Surrogate-model predictions

formula  method  remark  work of separation [J m⁻²]
NbN(10-12) [P-6m2]/Sr4P2O(001) [I4/mmm] stack  surrogate r²SCAN+rVV10  this method failed a lab check: work of separation  1.96